ML-r2SCAN with HSE06 band edges gives an ErSi/N-terminated diamond (001) Schottky contact (remark: this method failed a lab check; 4f levels left out) a Schottky barrier Φ_n of 3.42 eV. ML-r2SCAN with HSE06 band edges gives a ReO3/AlGaN2 (10-10) Schottky contact (remark: this method failed a lab check) a Schottky barrier Φ_n of 2.03 eV. ML-r2SCAN with HSE06 band edges predicts that Ta3Au on Ge(001) (remark: this method failed a lab check) has a Schottky barrier Φ_n of 0.52 eV. ML-r2SCAN with HSE06 band edges predicts that Pt3In on O-terminated diamond(111) (remark: this method failed a lab check) has a Schottky barrier Φ_n of 3.73 eV. ML-r2SCAN with HSE06 band edges predicts that a Ta3B4/O-terminated diamond (111) Schottky contact (remark: this method failed a lab check) has a Schottky barrier Φ_n of 3.61 eV. ML-r2SCAN with HSE06 band edges gives Rh2Sn on Ge(110) (remark: this method failed a lab check) a Schottky barrier Φ_n of 0.61 eV. ML-r2SCAN with HSE06 band edges predicts that a ScPt/β-Ga2O3 (100) Schottky contact (remark: this method failed a lab check) has a Schottky barrier Φ_n of 0.09 eV. ML-r2SCAN with HSE06 band edges gives an AuCu/diamond (001) Schottky contact (remark: this method failed a lab check) a Schottky barrier Φ_n of 4.42 eV. ML-r2SCAN with HSE06 band edges gives a RhGa/InAlP2 (001) Schottky contact (remark: this method failed a lab check) a Schottky barrier Φ_n of 1.16 eV. ML-r2SCAN with HSE06 band edges predicts that Ti3Rh5 on Ge(110) (remark: this method failed a lab check) has a Schottky barrier Φ_n of 0.56 eV. ML-r2SCAN with HSE06 band edges gives a TaPd3/InP (001) Schottky contact (remark: this method failed a lab check) a Schottky barrier Φ_n of 0.40 eV. ML-r2SCAN with HSE06 band edges gives a Hf5Si3/Si (110) Schottky contact, with interfacial Y (remark: this method failed a lab check) a Schottky barrier Φ_n of 0.33 eV. ML-r2SCAN with HSE06 band edges gives a Sc3Si5/4H-SiC (0001) Schottky contact (remark: this method failed a lab check) a Schottky barrier Φ_n of 1.22 eV. ML-r2SCAN with HSE06 band edges predicts that TiC on AlGaN2(0001) (remark: this method failed a lab check) has a Schottky barrier Φ_n of 2.09 eV. ML-r2SCAN with HSE06 band edges gives a W5Si3/4H-SiC (000-1) Schottky contact (remark: this method failed a lab check) a Schottky barrier Φ_n of 1.45 eV. ML-r2SCAN with HSE06 band edges predicts that a Nb3Ga2/O-terminated diamond (111) Schottky contact (remark: this method failed a lab check) has a Schottky barrier Φ_n of 3.66 eV. ML-r2SCAN with HSE06 band edges gives a ZrGe/GaP (001) Schottky contact (remark: this method failed a lab check) a Schottky barrier Φ_n of 1.03 eV. ML-r2SCAN with HSE06 band edges gives a Gd3Si5/ZnO (10-10) Schottky contact (remark: this method failed a lab check; 4f levels left out) a Schottky barrier Φ_n of -0.33 eV. ML-r2SCAN with HSE06 band edges predicts that a Zr3Au/diamond (110) Schottky contact (remark: this method failed a lab check) has a Schottky barrier Φ_n of 4.35 eV. ML-r2SCAN with HSE06 band edges gives a PdBi2/AlN (10-10) Schottky contact (remark: this method failed a lab check) a Schottky barrier Φ_n of 2.95 eV. ML-r2SCAN with HSE06 band edges gives a Bi/ZnO (10-10) Schottky contact (remark: this method failed a lab check) a Schottky barrier Φ_n of 0.13 eV. ML-r2SCAN with HSE06 band edges gives WNi4 on GaAs(001) (remark: this method failed a lab check) a Schottky barrier Φ_n of 0.74 eV. ML-r2SCAN with HSE06 band edges gives a HfIr3/4H-SiC (0001) Schottky contact (remark: this method failed a lab check) a Schottky barrier Φ_n of 1.42 eV. ML-r2SCAN with HSE06 band edges gives a W2B/AlGaN2 (10-10) Schottky contact (remark: this method failed a lab check) a Schottky barrier Φ_n of 1.55 eV.